| crystal | space group | method | remark | result |
|---|---|---|---|---|
| BaOs3Se6 | Cmcm | ML-r²SCAN | - | ΔE_f -0.6 eV per atom |
| Tb₂Y₂Ni₅Pt₅ | Pnn2 | ML-r²SCAN | - | ρ(300 K) 32 uOhm cm |
| V₃Co₂Rh₃ | Immm | ML-r²SCAN | - | predicted energy gap 0.0 eV |
| Si₀.₇Ti₀.₃O₂/Ge₇Sn stack | - | ML-r²SCAN with hybrid band edges | a learned potential made the glass; this method failed a lab check | conduction band offset ΔE_c (positive if lower in Ge₇Sn) 2.8 eV |